Properties predicted by machine learning (not calculations)

Calculations on monoclinic K9Ca2Cu3O6F10 (space group Cm) with ML-r2SCAN+rVV10 yield a splitting of the top two valence bands of 0.049 eV. Calculations on Ba8Tl4Sn7Se7N14 (space group Cm) with ML-r2SCAN+rVV10 yield a splitting of the top two valence bands of 0.057 eV. With ML-r²SCAN, we obtain for hexagonal Sr3(BO3)As (space group P6_3/mmc) a splitting of the top two valence bands of 0.008 eV. With ML-r²SCAN, we obtain for cubic Li3TaO4 (space group I-43m) a splitting of the top two valence bands of 0.000 eV. With ML-r2SCAN+rVV10, we obtain for trigonal InAgSeBr6 (space group P312) a splitting of the top two valence bands of 0.061 eV. Calculations on monoclinic ordered CaTa0.5Nb1.5Bi2O9 (space group C2/m) with ML-r²SCAN yield a splitting of the top two valence bands of 0.016 eV. Calculations on monoclinic ZnSbF5 (space group C2/c) with ML-r²SCAN yield a splitting of the top two valence bands of 0.238 eV. Calculations on trigonal RbTiBSe7 (space group P3_221) with ML-r2SCAN+rVV10 yield a splitting of the top two valence bands of 0.020 eV. Calculations on orthorhombic PoO(SeO3) (space group Ima2) with ML-r²SCAN yield a splitting of the top two valence bands of 0.154 eV. With ML-r2SCAN+rVV10, we obtain for orthorhombic UGa2HgPb2S9 (space group P2_12_12) a splitting of the top two valence bands of 0.002 eV. Calculations on RaBaGe (space group P-62c) with ML-r²SCAN yield a splitting of the top two valence bands of 0.052 eV. Calculations on orthorhombic Y2Te2Se (space group Ibam) with ML-r2SCAN+rVV10 yield a splitting of the top two valence bands of 0.480 eV. With ML-r²SCAN, we obtain for orthorhombic RbPO(SO4)2 (space group P2_12_12_1) a splitting of the top two valence bands of 0.001 eV. Calculations on Cs2PBr5 (space group I4mm) with ML-r2SCAN+rVV10 yield a splitting of the top two valence bands of 0.741 eV. Calculations on Rb2TiP4O13 (space group P-1) with ML-r²SCAN yield a splitting of the top two valence bands of 0.003 eV. Calculations on tetragonal Ba3Na4Ge2H3N7 (space group P-42m) with ML-r²SCAN yield a splitting of the top two valence bands of 0.001 eV. Calculations on monoclinic TaTcS4 (space group Pm) with ML-r2SCAN+rVV10 yield a splitting of the top two valence bands of 0.494 eV. Calculations on triclinic SiHgGePdO7 (space group P-1) with ML-r²SCAN yield a splitting of the top two valence bands of 0.138 eV. With ML-r2SCAN+rVV10, we obtain for monoclinic NaSrCaMg2Bi3 (space group C2/c) a splitting of the top two valence bands of 0.112 eV. Calculations on CaAl2Cl8 (space group I41/acd) with ML-r2SCAN+rVV10 yield a splitting of the top two valence bands of 0.001 eV. Calculations on C10H12Br4N2Pb (space group C2/m) with ML-r2SCAN+rVV10 yield a splitting of the top two valence bands of 0.343 eV. With ML-r²SCAN, we obtain for RbGaSe3 (space group P21/c) a splitting of the top two valence bands of 0.003 eV. Calculations on Tl2Al2Sb2S7 (space group P-3m1) with ML-r²SCAN yield a splitting of the top two valence bands of 0.061 eV. With ML-r2SCAN+rVV10, we obtain for Al4As2Se3 (space group P-3m1) a splitting of the top two valence bands of 0.075 eV. Calculations on LaBTeSe (space group P21/c) with ML-r2SCAN+rVV10 yield a splitting of the top two valence bands of 0.041 eV. With ML-r2SCAN+rVV10, we obtain for orthorhombic TlBa2BiS5 (space group Cmc2_1) a splitting of the top two valence bands of 0.229 eV. Calculations on Ba3Bi2O6 (space group P-1) with ML-r²SCAN yield a splitting of the top two valence bands of 0.003 eV. With ML-r²SCAN, we obtain for tetragonal HfSiGeP2RuO12 (space group I-42d) a splitting of the top two valence bands of 0.009 eV. With ML-r²SCAN, we obtain for rhombohedral Li4Sc3InS8 (space group R-3m) a splitting of the top two valence bands of 0.002 eV. Calculations on rhombohedral Li2NaBiCl6 (space group R-3) with ML-r2SCAN+rVV10 yield a splitting of the top two valence bands of 0.565 eV. With ML-r2SCAN+rVV10, we obtain for Cs3BrF2 (space group P-3m1) a splitting of the top two valence bands of 0.003 eV. Calculations on monoclinic Ag2HgI3Cl (space group Cm) with ML-r2SCAN+rVV10 yield a splitting of the top two valence bands of 0.033 eV.